Estimates, from a fitted model

Columns: ML-estimated E_g [eV]; ML-estimated dielectric constant
K18Y4Hf2Mn3S22 is 2.59 9.2
Pm-3n BaSn3O4 is 2.28 13.7
In0.1Ga0.9As is 1.26 13.3
Mg0.01Zn0.99SiN2 is 4.56 9.5
Al2Bi3S7I is 1.49 32.2
Ba3SrP2Br2O10 is 5.45 9.9
Sr3Ta2S8 is 1.58 34.7
ScZn3Ag3S6 is 2.11 13.6
KLaS4 is 2.54 9.9
Fe1.7Mn0.3SiS4 is 1.28 12.1
TiCuS2 is 0.79 24.8
P21/c Eu2CrFeO6 is 1.60 22.0
BiV3(CaO4)3 is 2.65 14.3
YbHS2 is 2.66 13.5
K4HgSb2 is 1.23 8.6
CuPbS is 0.87 28.9